These calculated values have been blurred a little, so none is exact.

Approximate DFT-HSE06 binding energy for Al(Hf)^0 + La(Hf)^0 ⇌ (Al(Hf)–La(Hf))^0 (> 0 is attractive) for an Al atom occupying a Hf lattice site paired with a La atom occupying a Hf lattice site in Hf1 O2 (Pca21) (remark: the host may rearrange around Al_Hf–La_Hf(0)): about 1.20 eV.
For a system consisting of a P atom occupying a Si lattice site paired with a Si vacancy defect in O4 Si1 Zr1 (I41/amd) (remark: P_Si–v_Si can rearrange into a lower defect), the approximate DFT-HSE06 transition level ε(0/−3) measured down from the CBM is 3.79 eV.
Result for interstitial B diffusion in fcc Ni, approximate DFT-r2SCAN level, ΔEm for 3D migration: 2.23 eV.
For sample 3 of the contact of amorphous Ni0.50Si0.50 on silicon with Si replaced by Sb at plane 1, site 1 (4 Si neighbours), the dopant segregation energy referenced to the bulk at the approximate r2SCAN (Ansatz, on VASP's structure, spin orbit: False) level of theory is about -1.2 eV.
With the approximate DFT-HSE06 functional, the binding energy for neutral pair from neutral constituents (> 0 is attractive) for a Ge atom occupying a Ga lattice site paired with a H interstitial defect in beta-Ga2O3 works out to about 0.85 eV.
The approximate r2SCAN (VASP, relaxed) number for the dopant segregation energy referenced to the bulk of B for Si in plane 5 (site 4, with 4 Si as neighbours) at a contact of amorphous Ti0.33Si0.67 on Si, sample 4 is -0.09 eV.
